# Neural-network predictions for real and hypothetical materials (not simulated directly)

We ran ML-r2SCAN+rVV10 with HSE06 band edges on CaO2(001) [I4/mmm] on a Ge4As2Te7(0001) [R-3m] substrate and found that its ΔEv (CaO2 relative to Ge4As2Te7) is -1.91 eV.

We ran ML-r2SCAN+rVV10 with HSE06 band edges on BiOBr(001) [P4/nmm] on an InPS4(100) [I-4] substrate and found that its ΔEv (BiOBr relative to InPS4) is -0.43 eV.

We ran ML-r2SCAN+rVV10 with HSE06 band edges on I4/mcm KN3(001) on I4/m Ba2CaWO6(112) and found that its ΔEv (KN3 relative to Ba2CaWO6) is 0.76 eV.

We ran ML-r2SCAN+rVV10 with HSE06 band edges on Fdd2 Sr3P4(100) on F-43m SiC(110) and found that its ΔEv (Sr3P4 relative to SiC) is 1.09 eV.

We ran ML-r2SCAN+rVV10 with HSE06 band edges on SrSnO3(010) [Pnma] on a PbSe(110) [Fm-3m] substrate and found that its ΔEv (SrSnO3 relative to PbSe) is -2.83 eV.

When NaNO3(10-14) [R-3c] on an Ag3AsS4(010) [Pmn21] substrate is calculated with ML-r2SCAN+rVV10 with HSE06 band edges, the ΔEv (NaNO3 relative to Ag3AsS4) is -2.10 eV.

We ran ML-r2SCAN+rVV10 with HSE06 band edges on MgV2O6(001) [C2/m] on an InSe(0001) [P63/mmc] substrate and found that its ΔEv (MgV2O6 relative to InSe) is -2.26 eV.

When F-43m GaAs(100) on Fd-3m ZnRh2O4(100) is calculated with ML-r2SCAN+rVV10 with HSE06 band edges, the ΔEv (GaAs relative to ZnRh2O4) is 1.05 eV.

We ran ML-r2SCAN+rVV10 with HSE06 band edges on Ca3AsN(001) [Pnma] on a Cu2CdGeTe4(001) [I-42m] substrate, lattice match 2 and found that its ΔEv (Ca3AsN relative to Cu2CdGeTe4) is 0.32 eV.

We ran ML-r2SCAN+rVV10 with HSE06 band edges on I-42d CdSiAs2(101) on Fd-3m Si(100), fit 4 and found that its ΔEv (CdSiAs2 relative to Si) is -0.05 eV.

When P4mm BaTiO3(100) on Fm-3m MnS(100) is calculated with ML-r2SCAN+rVV10 with HSE06 band edges, the ΔEv (BaTiO3 relative to MnS) is -2.37 eV.

We ran ML-r2SCAN+rVV10 with HSE06 band edges on Nd2O2Se(0001) [P-3m1] on a Gd2O3(110) [Ia-3] substrate (remark: 4f levels left out) and found that its ΔEv (Nd2O2Se relative to Gd2O3) is 2.04 eV.

We ran ML-r2SCAN+rVV10 with HSE06 band edges on RuS2(100) [Pa-3] on a ScAlN2(110) [Pmc21] [wurtzite (10-10)] substrate, lattice match 2 and found that its ΔEv (RuS2 relative to ScAlN2) is 0.34 eV.

We ran ML-r2SCAN+rVV10 with HSE06 band edges on NaCl(100) [Fm-3m] on a 4H SiC(11-20) substrate and found that its ΔEv (NaCl relative to SiC) is -3.42 eV.

We ran ML-r2SCAN+rVV10 with HSE06 band edges on Ba2ZnBi2(110) [Ibam] on a GaAs(111)B [F-43m] substrate and found that its ΔEv (Ba2ZnBi2 relative to GaAs) is 0.40 eV.

We ran ML-r2SCAN+rVV10 with HSE06 band edges on BaTi2O5(10-1) [C2] on a SrZrO3(010) [Pnma] substrate and found that its ΔEv (BaTi2O5 relative to SrZrO3) is 0.52 eV.

We ran ML-r2SCAN+rVV10 with HSE06 band edges on P-3m1 SnSe2(0001) on F-43m GaSb(110) and found that its ΔEv (SnSe2 relative to GaSb) is -1.11 eV.

When Ar(100) [Fm-3m] on a TlCl(110) [Pm-3m] substrate, lattice match 3 is calculated with ML-r2SCAN+rVV10 with HSE06 band edges, the ΔEv (Ar relative to TlCl) is -5.12 eV.

When Mg2Si(110) [Fm-3m] on a CaS(100) [Fm-3m] substrate is calculated with ML-r2SCAN+rVV10 with HSE06 band edges, the ΔEv (Mg2Si relative to CaS) is 2.57 eV.

We ran ML-r2SCAN+rVV10 with HSE06 band edges on AlF3(11-20) [R-3c] on an InGaP2(112) [P-4m2] [zincblende (110)] substrate and found that its ΔEv (AlF3 relative to InGaP2) is -6.91 eV.

When GaSb(100) [F-43m] on a BaSnO3(100) [Pm-3m] substrate, lattice match 2 is calculated with ML-r2SCAN+rVV10 with HSE06 band edges, the ΔEv (GaSb relative to BaSnO3) is 2.99 eV.

When Ba2ZrS4(001) [I4/mmm] on a Ga2O3(100) [C2/m] substrate is calculated with ML-r2SCAN+rVV10 with HSE06 band edges, the ΔEv (Ba2ZrS4 relative to Ga2O3) is 2.13 eV.

We ran ML-r2SCAN+rVV10 with HSE06 band edges on Fm-3m YN(100) on I-4 ZnIn2Se4(100) and found that its ΔEv (YN relative to ZnIn2Se4) is 1.48 eV.

When Fm-3m ZrO2(111) on F-43m ErAuSn(110) is calculated with ML-r2SCAN+rVV10 with HSE06 band edges (remark: 4f levels left out), the ΔEv (ZrO2 relative to ErAuSn) is -4.19 eV.